platinum iridium selenide Pt$_{15}$IrSe$_{16}$ (Fmmm), $\mathrm{V_{Pt}}$ by ML-HSE06 (remark: further charges may be stable) -> E(0/-1) - E$_{VBM}$ 0.36 eV
gallium bismuth arsenide Ga$_{16}$BiAs$_{15}$ (P$\bar{4}$m2), $\mathrm{As_{i}}$ by ML-r²SCAN with HSE06 band edges (remark: further charges may be stable) -> E(0/-1) - E$_{VBM}$ 0.58 eV
podlesnoite (BaCa$_{2}$(CO$_{3}$)$_{2}$F$_{2}$), $\mathrm{V_{F}}$ by ML-r²SCAN with HSE06 band edges (remark: further charges may be stable) -> E(0/-1) - E$_{VBM}$ 6.59 eV
Li$_{4}$P$_{2}$S$_{7}$ (C2/c), $\mathrm{V_{Li}}$ by ML-r²SCAN with HSE06 band edges (remark: further charges may be stable) -> E(0/-1) - E$_{VBM}$ 1.00 eV